{"compound": "hexagonal boron nitride (0001)/hexagonal Zr3Al3C5(0001) stack", "method": "ML-r²SCAN+rVV10", "remark": "this method failed a lab check", "work of separation [J/m²]": 0.61}